Properties predicted by machine learning for known or invented materials (not calculations)

Crystal, Symmetry, Method, Result
monoclinic Co2 Cu1 In22 Mg6 Zr8, Pm, ML-r2SCAN, net magnetization 0.001 μB/atom
orthorhombic As2 Cu1 Zr1, Pnma, ML-r2SCAN, "ε″ (interband, 3 eV) 15.4"
rhombohedral Ba4 Co3 Nd1 O12, R-3m, ML-r2SCAN+U, vibrational free energy F_vib at T = 298 K 19 meV per atom
tetragonal Cu1 Ga2 Ru1, P4/mmm, ML-r2SCAN, reflectivity for light of wavelength 450 nm 43.0 %
orthorhombic Al2 Cu1 Ir1, Cmme, ML-r2SCAN, root-mean-square Fermi velocity 4.89 ×10⁵ m/s
Rb4GaBr5, I4, ML-r2SCAN+rVV10 shifted to the HSE06 gap, α at 589 nm (direct transitions only) 0.0 per μm
orthorhombic B1 O2 Te1 Y1, Cmc21, ML-r2SCAN, estimated hydrostatic deformation potential of the gap (dE_g/dlnV) 1.86 eV
CuZn6AlSe8, C2/c, ML-r2SCAN+rVV10, electron effective mass along the c axis 0.138 m_0